# Values estimated by a neural network for possibly hypothetical materials (not simulated directly)

SrVO3 (Pm-3m), neutral O vacancy, O-rich by ML-r2SCAN -> formation energy 4.2 eV
tetragonal Sc2TeS2 (I41md), V_S (q = 0) center, S-rich chemical potentials by ML-r2SCAN -> formation energy 4.2 eV
ScPtC2 (P4/nmm), neutral C vacancy, C-rich by ML-r2SCAN -> formation energy -0.1 eV
tetragonal MnGa3S4 (P42/m), V_Ga (q = 0) center, Ga-rich chemical potentials by ML-r2SCAN+rVV10 -> formation energy 1.4 eV
tetragonal AlW3O8 (P42/mmc), V_W (q = 0) center, W-rich chemical potentials by ML-r2SCAN -> formation energy 2.1 eV
CuCdTa2O7 (Imma), neutral O vacancy, O-rich by ML-HSE06 -> formation energy 3.1 eV
La2MgGeO6 (P21/c), neutral O vacancy, O-rich by ML-r2SCAN+U -> formation energy 5.8 eV
hexagonal Nb6Ga3Fe9Pb2 (P-6m2), V_Ga (q = 0) center, Ga-rich chemical potentials by ML-r2SCAN -> formation energy 2.6 eV
rhombohedral K4CoIr3S8 (R-3m), V_S (q = 0) center, S-rich chemical potentials by ML-r2SCAN -> formation energy 2.8 eV
Bi3Fe2SbO10 (P21), neutral O vacancy, O-rich by ML-r2SCAN+U -> formation energy 3.0 eV
monoclinic C7H8ClN3O4 (Cc), V_H (q = 0) center, H-rich chemical potentials by ML-r2SCAN -> formation energy 1.9 eV
orthorhombic Sr8MgAl2 (Immm), V_Al (q = 0) center, Al-rich chemical potentials by ML-r2SCAN -> formation energy 1.2 eV
triclinic C12H12O3 (P-1), V_O (q = 0) center, O-rich chemical potentials by ML-r2SCAN -> formation energy 3.1 eV
orthorhombic C3H9F6N3O2Nb2 (P2221), V_O (q = 0) center, O-rich chemical potentials by ML-r2SCAN+U+rVV10 -> formation energy 4.4 eV
tetragonal HfO2 (P42/mnm), V_Hf (q = 0) center, Hf-rich chemical potentials by ML-r2SCAN -> formation energy 16.5 eV
Zn2(PO4)(OH) (P-1), neutral O vacancy, O-rich by ML-r2SCAN -> formation energy 4.0 eV